Learned estimates of DFT results for real and hypothetical materials

Al₃Rb₉SSe₉Sn [P2₁3] by ML-r²SCAN+rVV10 => average electron effective mass 1.81 m0
NiAl2O4 [Im-3] by ML-r²SCAN+U => average electron effective mass 10.2 m0